# Predictions of a model fitted to DFT for possibly hypothetical materials

NiAl(110) (Pm-3m)/SrH2(100) (Pnma), fit 2 was studied in ML-r2SCAN+rVV10 with HSE06 band edges (remark: this method failed a lab check), where its electron barrier equals 1.55 eV.